These calculated values have been blurred a little, so none is exact.

Here the E$_{v}$(PtP$_{2}$) - E$_{v}$(SiGe) for platinum diphosphide (100) grown on SiGe(110) is given by approximate r2SCAN+rVV10 with HSE06 band edges as about -1.05 eV.
For CuPN$_{2}$(101) grown on iridium triarsenide (100), the E$_{v}$(CuPN$_{2}$) - E$_{v}$(IrAs$_{3}$) expected from approximate r2SCAN+rVV10 with HSE06 band edges is -1.7 eV.
The approximate r2SCAN+rVV10 with HSE06 band edges result for the E$_{v}$(Si) - E$_{v}$(CaSe) of silicon(100) grown on calcium selenide (100) is about 2.0 eV.
The table lists the approximate r2SCAN+rVV10 with HSE06 band edges E$_{v}$(SnO$_{2}$) - E$_{v}$(SiC$_{2}$N$_{4}$) for tin dioxide (110) grown on SiC$_{2}$N$_{4}$(110) as 0.68 eV.
This section concerns magnesium ditelluride (100) grown on cadmium diphosphide (010), whose E$_{v}$(MgTe$_{2}$) - E$_{v}$(CdP$_{2}$) in approximate r2SCAN+rVV10 with HSE06 band edges is -0.42 eV.
Within the approximate r2SCAN+rVV10 with HSE06 band edges approximation, the E$_{v}$(SiSe$_{2}$) - E$_{v}$(Cu$_{3}$TaSe$_{4}$) for silicon diselenide (110) grown on copper tantalum selenide (100) takes the value -0.99 eV.
Estimated E$_{v}$(Ca$_{3}$WO$_{6}$) - E$_{v}$(Ca$_{3}$PN) for tricalcium tungstate (10-1) grown on Ca$_{3}$PN(110) (approximate r2SCAN+rVV10 with HSE06 band edges): -3.55 eV.
Going by approximate r2SCAN+rVV10 with HSE06 band edges, the E$_{v}$(HgCdTe$_{2}$) - E$_{v}$(BN) for P-4m2 HgCdTe2(001) [zincblende (100)] on P63/mmc BN(0001) should be about 1.6 eV.
Within approximate r2SCAN+rVV10 with HSE06 band edges, the E$_{v}$(BaZnF$_{4}$) - E$_{v}$(Ag$_{2}$SO$_{4}$) for barium zinc fluoride (010) grown on silver sulfate (011) comes to about -2.24 eV.
For magnesium silicide (111) grown on beryllium telluride (110), we find the approximate r2SCAN+rVV10 with HSE06 band edges E$_{v}$(Mg$_{2}$Si) - E$_{v}$(BeTe) to be 1.50 eV.
If approximate r2SCAN+rVV10 with HSE06 band edges is used for silicon disulfide (010) grown on AlInP$_{2}$(001) [zincblende (100)], the resulting E$_{v}$(SiS$_{2}$) - E$_{v}$(AlInP$_{2}$) is about -1.99 eV.
The approximate r2SCAN+rVV10 with HSE06 band edges number for the E$_{v}$(LiBr) - E$_{v}$(GaN) of lithium bromide (100) grown on hexagonal gallium nitride (11-20) is -1.31 eV.
